CaZrO₃/BaSn₀.₂₅Hf₀.₇₅O₃ heterostructure on a (001) PbHf₀.₇₅Sn₀.₂₅O₃ substrate
functional: an ML model of a dielectric-dependent hybrid + SOC
remark: this method failed a lab check
CBO (BaHf₀.₇₅Sn₀.₂₅O₃ − CaZrO₃): 0.11 eV

KNb0.75Sb0.25O3/PbTiO3 on CaSnO3(001)
functional: an ML model of a dielectric-dependent hybrid + SOC
remark: this method failed a lab check
CBO (PbTiO₃ − KNb₀.₇₅Sb₀.₂₅O₃): 0.43 eV